Estimates for ideal, clean interfaces

When Ge (100) [Fd-3m] on top of Gd3BiO3 (20-1) [C2/m] is calculated with estimated r2SCAN+rVV10, the work of separation W_sep is 1.99 J m-2.
When Cr2AlC (0001) [P6_3/mmc] on top of ZrSi (001) [Cmcm] is calculated with estimated r2SCAN+rVV10, the work of separation W_sep is 4.23 J m-2.
We ran estimated r2SCAN+rVV10 on Zr5Te4 (100) [I4/m] on top of CaMg2As2 (0001) [P-3m1] (remark: this method failed a lab check: work of separation) and found that its work of separation W_sep is 0.39 J m-2.
When P-3m1 Ge2Sb2Te5(0001) on Pm-3m RbCaF3(100) is calculated with estimated r2SCAN+rVV10, the work of separation W_sep is 0.22 J m-2.
When TiB2 (10-12) [P6/mmm] on top of V3Sb (100) [Pm-3n] is calculated with estimated r2SCAN+rVV10, the work of separation W_sep is 4.21 J m-2.
We ran estimated r2SCAN+rVV10 on Cu (110) [Fm-3m] on top of MgAg (100) [Pm-3m] and found that its work of separation W_sep is 2.47 J m-2.
When Pd (100) [Fm-3m] on top of WN (0001) [P-6m2] is calculated with estimated r2SCAN+rVV10, the work of separation W_sep is 5.3 J m-2.
We ran estimated r2SCAN+rVV10 on Y3Ge5 (001) [Fdd2] on top of PbTiO3 (100) [P4mm] (remark: this method failed a lab check: work of separation) and found that its work of separation W_sep is 1.2 J m-2.
When LaZn (111) [Pm-3m] on top of Al5C3N (0001) [P6_3/mmc] is calculated with estimated r2SCAN+rVV10 (remark: this method failed a lab check: work of separation), the work of separation W_sep is 1.45 J m-2.
When MoO2 (100) [P4_2/mnm] on top of BaCu4S3 (010) [Cmcm] is calculated with estimated r2SCAN+rVV10 (remark: this method failed a lab check: work of separation), the work of separation W_sep is 0.79 J m-2.
We ran estimated r2SCAN+rVV10 on Fm-3m Pt(111) on Fd-3m HfW2(111) and found that its work of separation W_sep is 6.33 J m-2.
We ran estimated r2SCAN+rVV10 on Cu3PSe4 (010) [Pmn2_1] on top of Cs2ZrCl6 (111) [Fm-3m] and found that its work of separation W_sep is 0.23 J m-2.
When WTe2 (001) [Pmn2_1] on top of Ba2ZnAs2 (010) [Ibam] is calculated with estimated r2SCAN+rVV10 (remark: this method failed a lab check: work of separation), the work of separation W_sep is 0.58 J m-2.
When NbB (010) [Cmcm] on top of NbB2 (11-20) [P6/mmm] is calculated with estimated r2SCAN+rVV10, the work of separation W_sep is 4.81 J m-2.
We ran estimated r2SCAN+rVV10 on YbSi2 (11-20) [P6/mmm] on top of TaSi2 (0001) [P6_422] and found that its work of separation W_sep is 2.44 J m-2.
We ran estimated r2SCAN+rVV10 on Ba (110) bonded to Pt-ended delafossite-type PtCoO2 (0001) (remark: this method has passed no lab check, and failed one on pairs that react) and found that its work of separation W_sep is 3.51 J m-2.
We ran estimated r2SCAN+rVV10 on NiSi (001) [Pnma] on top of Ca3VN3 (010) [Cmcm] (remark: this method failed a lab check: work of separation) and found that its work of separation W_sep is 1.88 J m-2.
We ran estimated r2SCAN+rVV10 on Ti3B4 (001) [Immm] on top of Co2Si (100) [Pnma] and found that its work of separation W_sep is 5.58 J m-2.
We ran estimated r2SCAN+rVV10 on Lu (0001) [P6_3/mmc] on top of B6P (0001) [R-3m] (remark: this method failed a lab check: work of separation) and found that its work of separation W_sep is 3.86 J m-2.
We ran estimated r2SCAN+rVV10 on In (110) [I4/mmm] on top of HgCdTe2 (100) [P-4m2] [zincblende (110)] (remark: this method failed a lab check: work of separation) and found that its work of separation W_sep is 0.62 J m-2.
When P-3m1 Pr2O3(0001) on P-1 Mg2V2O7(001) is calculated with estimated r2SCAN+rVV10, the work of separation W_sep is 1.4 J m-2.
When Sr (001) bonded to rhombohedral MoB2-type MoB2 (10−14) is calculated with estimated r2SCAN+rVV10 (remark: this method has passed no lab check, and failed one on pairs that react), the work of separation W_sep is 2.17 J m-2.
We ran estimated r2SCAN+rVV10 on TiAl (101) bonded to FeB-type TiSi (110) (remark: this method has passed no lab check, and failed one on pairs that react) and found that its work of separation W_sep is 3.04 J m-2.
We ran estimated r2SCAN+rVV10 on CaMoO4 (101) [I4_1/a] on top of SrWO4 (101) [I4_1/a] and found that its work of separation W_sep is 1.21 J m-2.
We ran estimated r2SCAN+rVV10 on LaSn3 (100) [Pm-3m] on top of ZnGa2Se4 (100) [I-4] (remark: this method failed a lab check: work of separation) and found that its work of separation W_sep is 0.89 J m-2.
We ran estimated r2SCAN+rVV10 on TiC (100) [Fm-3m] on top of Ba2Nb5O9 (001) [P4/mmm] and found that its work of separation W_sep is 2.52 J m-2.
When Zn(0001) on SnO2-ended BaSnO3(001) (cubic perovskite structure) is calculated with estimated r2SCAN+rVV10 (remark: this method failed a lab check: a work of adhesion's change between two substrates), the work of separation W_sep is 1.12 J m-2.
When P2/c GdTaO4(001) on Pnma NdScO3(100) is calculated with estimated r2SCAN+rVV10, the work of separation W_sep is 2.07 J m-2.
We ran estimated r2SCAN+rVV10 on F-43m BAs(100) on Pa-3 MgTe2(100) and found that its work of separation W_sep is 1.17 J m-2.
We ran estimated r2SCAN+rVV10 on Nb (111) [Im-3m] on top of MnTiO3 (0001) [R-3] (remark: this method failed a lab check: work of separation) and found that its work of separation W_sep is 2.49 J m-2.
We ran estimated r2SCAN+rVV10 on Pt2Ge3 (201) [Pnma] on top of SiO2 (001) [I-42d] (remark: this method failed a lab check: work of separation) and found that its work of separation W_sep is 1.53 J m-2.
We ran estimated r2SCAN+rVV10 on Fm-3m MgS(100) on P4/nmm BaHfN2(001) and found that its work of separation W_sep is 0.6 J m-2.